Machine-learning estimates, not calculations

[estimated r²SCAN+rVV10] tetragonal NbAs (001)/α-Mg3Sb2 (10-11) (remark: this method failed a lab check: work of separation): work of separation = 2.27 J/m²
[estimated r²SCAN+rVV10] rock-salt LaBi (100)/α-MoGe2 (100): work of separation = 1.5 J/m²
[estimated r²SCAN+rVV10] tetragonal ZrAl3 (001)/tetragonal BiOF (001) (remark: this method failed a lab check: work of separation): work of separation = 1.03 J/m²
[estimated r²SCAN+rVV10] hexagonal Pt2B (0001)/orthorhombic Cu2SnTe3 (101): work of separation = 1.85 J/m²
[estimated r²SCAN+rVV10] Pnnm InS(010) on Fd-3m ZnAl2O4(110): work of separation = 1.09 J/m²
[estimated r²SCAN+rVV10] MoSi2-type OsAl2 (101)/pyrite-type RuTe2 (110): work of separation = 2.33 J/m²
[estimated r²SCAN+rVV10] I4/mcm Ta2Ni(110) on P63/mmc Cr2AlC(0001): work of separation = 5.7 J/m²
[estimated r²SCAN+rVV10] cubic NiMnSb (111)/rhombohedral Bi2GeTe4 (0001) (remark: this method failed a lab check: work of separation): work of separation = 1.47 J/m²
[estimated r²SCAN+rVV10] cubic TaIr3 (110)/tetragonal BaCu2O2 (001) (remark: this method failed a lab check: work of separation): work of separation = 2.82 J/m²
[estimated r²SCAN+rVV10] orthorhombic AgCu2PS4 (010)/cubic GeTe (111): work of separation = 0.43 J/m²
[estimated r²SCAN+rVV10] tetragonal Ni2B (110)/bcc V (110): work of separation = 5.14 J/m²
[estimated r²SCAN+rVV10] I-42m Ag2ZnSnS4(103) on Fd-3m Ge(110): work of separation = 1.33 J/m²